* Ga2Mg3N4 (space group P4_2/n, tetragonal): ML-r2SCAN E_coh 4.02 eV per atom
* Hg24Sc4Bi4Ba7Na (space group C2, monoclinic): ML-r2SCAN E_coh 1.97 eV per atom